Machine-learning estimates, not calculations

With ML-HSE06, we obtain for one N atom in place of a host O atom with an extra Fe atom between lattice sites as its nearest neighbour in monoclinic HfO2 (remark: shallow levels aren't counted) a thermodynamic +6/+5 level above the valence band of 0.63 eV. With ML-HSE06, we obtain for P on the Si sublattice in the first coordination shell of the Cl_Si substitutional defect in 3C-SiC (remark: shallow levels aren't counted) a +1/0 level relative to the VBM of 1.76 eV.